Machine-learning estimates, not calculations

compound; theory; remark; result
Co(0001) on W2C(111) (ζ-Fe2N structure); ML-r2SCAN+rVV10; this method has passed no lab check, and failed one on pairs that react; ideal work of separation (W_sep) 3.89 J m⁻²
film of Fm3̄m Rb₂O(110) on R3̄m SrZrN₂(101̄4); ML-r2SCAN+rVV10; -; separation work 0.67 J m⁻²
film of R3̄m Sb(0001) on R3̄m Ti₅Al₂C₃(0001); ML-r2SCAN+rVV10; -; separation work 2.14 J m⁻²
film of Pm3̄m Ca₃BiN(100) on I4/mmm Ba₂ZrO₄(001); ML-r2SCAN+rVV10; -; separation work 0.94 J m⁻²
film of Pbam PbZrO₃(001) on P4/nmm ThOSe(001); ML-r2SCAN+rVV10; -; separation work 0.77 J m⁻²
film of Cmcm CaTi₂O₄(001) on P6/mmm TaB₂(101̄2); ML-r2SCAN+rVV10; -; separation work 2.03 J m⁻²
film of P3̄m1 PtSe₂(0001) on P3̄m1 CaMg₂As₂(0001); ML-r2SCAN+rVV10; this method failed a lab check: work of separation; separation work 0.54 J m⁻²
film of P2₁3 CoSi(100) on Pmmn Cu₃Ge(001); ML-r2SCAN+rVV10; -; separation work 2.59 J m⁻²
film of Pm3̄m Fe₄N(110) on Pm3̄m Sc₃InN(100); ML-r2SCAN+rVV10; -; separation work 2.82 J m⁻²
film of I4/mmm In(110) on Fm3̄m NdN(100); ML-r2SCAN+rVV10; this method failed a lab check: work of separation; separation work 0.82 J m⁻²
film of Pm3̄m KMgH₃(110) on Pnma Sb₂Se₃(100); ML-r2SCAN+rVV10; -; separation work 0.39 J m⁻²
I4/mmm KrF2(101) on Fd-3m Si(100); ML-r2SCAN+rVV10; -; separation work 9.42 J m⁻²